* InGa$_{2}$Se$_{4}$ (Cc, no. 9): ML-r2SCAN meta-GGA single-crystal elastic constant C13 15 GPa